# Estimates from a network trained on simulations for known or invented materials (not first-principles results)

| formula | symmetry | case | theory | remark | result |
|---|---|---|---|---|---|
| In₀.₃₂Se₀.₂₅S₀.₄₃ glass | - | - | ML-r2SCAN with HSE06's shift | a learned potential made the glass; this method failed a lab check | estimated Tauc optical gap 1.64 eV |
| Nb/β-Ga₂O₃(-201) interface | - | - | ML-r2SCAN with HSE06 band edges | this method failed a lab check | n-type SBH -0.12 eV |
| TlInSe₂(100) deposited on Ca₂Ta₂O₇(110) | - | - | ML-r2SCAN+rVV10 | this method failed a lab check | interfacial work of separation 0.40 J m⁻² |
| ScPd₃(110) deposited on AlSb(110) | - | - | ML-r2SCAN+rVV10 | this method failed a lab check | interfacial work of separation 2.82 J m⁻² |
| orthorhombic Zn₆Zr₃PrN₃O₁₂F₁₈ | Ima2 | - | ML-DFT-HSE06 | - | optical dielectric constant 2.35 |
| trigonal Pd₃Co₃C | P31m | - | ML-DFT-r2SCAN | - | formation energy per atom 0.12 eV/atom |
| B₀.₉₃Te₀.₀₄Li₀.₀₃O₁.₄₉ glass | - | - | ML-DFT-r2SCAN | a learned potential made the glass | DC dielectric constant 3.98 |
| orthorhombic ZnSnS₂ | Pnma | - | ML-DFT-r2SCAN | - | isotopically pure average lattice thermal conductivity at 300 K (r2SCAN, BTE) 2.86 W/m·K |
| amorphous Ni68Na29Zn3 oxide | - | - | ML-r2SCAN with HSE06's shift | a learned potential made the glass; this method failed a lab check | estimated Tauc optical gap 3.59 eV |
| amorphous Nb80Si20 oxide | - | - | ML-DFT-r2SCAN | a learned potential made the glass | DC dielectric constant 17.2 |
| Fm-3m HoAs(100) on R-3m Ti8C5(01-12) | - | - | ML-r2SCAN+rVV10 | this method failed a lab check | interfacial work of separation 1.91 J m⁻² |
| tetragonal SiTc₂O₆(110) | P4₂/mnm | - | ML-DFT-r2SCAN | - | IP 6.28 eV |
| V₂B₃/c-BN(001) interface | - | - | ML-r2SCAN with HSE06 band edges | this method failed a lab check | n-type SBH 3.01 eV |
| trigonal HgMg₂F₆ | P-31m | - | ML-DFT-HSE06 | - | optical dielectric constant 2.23 |
| monoclinic Ni₂Li₃SbO₆ | C2/m | - | ML-r2SCAN+U and HSE06 | - | static dielectric constant 14.1 |
| monoclinic Ba₂Sb₃ | P2₁/c | vacant Sb site | ML-DD-RSH-CAM | further charges may be stable | E(+/0) - E_VBM 0.59 eV |
| tetragonal Mn₂Ru₂Pr | I4/mmm | - | ML-DFT-r2SCAN | without LO-TO splitting | maximum zone-center phonon frequency (no LO-TO splitting) 244 1/cm |
| Te₀.₅Si₀.₂₉Ti₀.₁₄Al₀.₀₇O₁.₉₆₅ glass | - | - | ML-r2SCAN+rVV10 | a learned potential made the glass | formation energy per atom (E_form) -2.05 eV/atom |
| crystalline W₃Y on a ZrO₂ substrate | - | - | ML-DFT-r2SCAN | a learned potential made the glass; this method failed a lab check | effective metal work function 3.60 eV |
| PdIr5Zn4 | P4/mmm | - | ML-DFT-r2SCAN | - | shear elastic modulus 91 GPa |
| monoclinic MoPdTe₄ | P2/m | - | ML-DFT-r2SCAN | - | formation energy per atom -0.26 eV/atom |
| monoclinic NbBaFrS₄ | P2₁/m | neutral vacant S site, under sulfur-rich conditions | ML-r2SCAN+rVV10 | - | energy of formation 3.83 eV |
| triclinic C₁₀H₁₀FClSi₂OS | P-1 | - | ML-DFT-HSE06 | - | estimated energy band gap 4.11 eV |
| Ba(110) on a Li₂SiO₃(100) substrate | - | - | ML-r2SCAN+rVV10 | this method failed a lab check | interfacial work of separation 0.44 J m⁻² |
| tetragonal In₂La₄O(112) | I4/mmm | - | ML-r2SCAN+rVV10 | - | surface energy 0.94 J m⁻² |
| triclinic AgScCr₂O₈·2H₂O | P-1 | - | ML-DFT-r2SCAN | - | mh 11.8 m_e |
| tetragonal SnGa₂ZnP₄ | I-42m | vacant P site | ML-r2SCAN with HSE06 band edges | further charges may be stable | E(+/0) - E_VBM 0.88 eV |
| monoclinic Rh₅Pt₆CdNbHf₃ | C2/m | - | ML-DFT-r2SCAN | - | shear elastic modulus 102 GPa |
| Ga(010) on LaOBr(001) (matlockite structure) | - | - | ML-r2SCAN+rVV10 with HSE06 band edges | - | n-type SBH 1.90 eV |
| amorphous As13Se62S25 | - | - | ML-r2SCAN+rVV10 | a learned potential made the glass | elastic modulus (E) 11.4 GPa |
| orthorhombic GaZn₂SbTe₂(010) | Imm2 | - | ML-r2SCAN+rVV10 | - | IP 4.98 eV |
| half-Heusler NiZrSb | - | - | ML-DFT-HSE06 | - | estimated energy band gap 0.00 eV |